Surrogate-model predictions

monoclinic Ga2O3, nearest-neighbour configuration of one Sn atom in place of a host Ga atom and W at a site normally held by Ga by ML-HSE06 => equilibrium binding energy at the conduction band's bottom -0.06 eV
wurtzite AlN (space group P63mc), barium substituting for aluminum next to lanthanum in place of one aluminum atom by ML-estimated HSE06 => energy gain upon Ba_Al(+1) + La_Al(0) → Ba_Al–La_Al(+1) 0.48 eV
α-quartz germanium oxide, W substituting for Ge adjacent to vanadium in an interstitial position by surrogate HSE06 hybrid DFT => E_b for (W_Ge–vanadiumᵢ)³⁺ formed from W_Ge⁺ + vanadiumᵢ²⁺ (energy released on pairing) -1 eV
ZrSiO4 (space group I41/amd), vacancy on the Si site beside Re in place of one Zr atom by ML-HSE06 => binding energy (positive if they attract) (Fermi level at mid-gap) 2.95 eV
germanium, O atom occupying a Ge site next to a Cu interstitial by ML-predicted HSE06 => binding energy (positive if they attract) (between neutral defects) 1.19 eV
bixbyite Sc2O3, Mn substituting for Sc and substitutional Ge on the Sc site on neighbouring sites by surrogate HSE06 => binding energy of the -3 complex -0.04 eV
α-Al2O3, F on O's site next to In on Al's site by estimated HSE06 => binding energy at E_F = the valence band's top -0.07 eV
zinc-blende GaSb (space group F-43m), interstitial Fe atom as a nearest neighbour of the Cu interstitial by estimated HSE06 => Fermi-level-dependent binding energy at the conduction band's bottom 0.2 eV
InGaZnO4 (space group P2/m), Mn at a Zn site beside Hf substituting for Ga, an ordered alloy by ML-predicted HSE06 => binding energy for all-neutral constituents 0.1 eV
monoclinic HfO2, Li atom occupying a Hf site next to a Mn atom at an interstitial site by estimated HSE06 => neutral-state association energy 7.47 eV
monoclinic ZrO2 (space group P21/c), complex of P occupying one O site and Ge occupying one Zr site at nearest-neighbour separation by surrogate HSE06 => binding energy for Ge_Zr(0) + P_O(+3) → Ge_Zr–P_O(+3) 2.58 eV
c-In2O3, Mo_In-Si_In complex by ML-HSE06 => binding energy of the complex formed via Mo_In(+3) + Si_In(+1) → Mo_In–Si_In(+4) -0.2 eV
rutile TiO2, nearest-neighbour pair of a single Ga atom replacing Ti and one I atom in place of a host O atom by ML-HSE06 => pair binding energy at total charge +2 0.66 eV
diamond (C), complex of Na at a C site and Zn on the C site by estimated HSE06 => complex binding energy with E_F at mid-gap 5.76 eV
Si-I, substitutional Pd on the Si site as a nearest neighbour of interstitial C by estimated HSE06 => binding energy associated with Pd_Si(-1) + C_i(0) → Pd_Si–C_i(-1) 1.71 eV
Hf0.5Zr0.5O2 in hafnia's polar orthorhombic form, with Hf and Zr in alternate (001) planes, complex of a strontium atom occupying a hafnium site and a Cu_i interstitial by surrogate HSE06 => complex binding energy, Sr_Hf(-1) + Cu_i(+2) → Sr_Hf–Cu_i(+1) 0.86 eV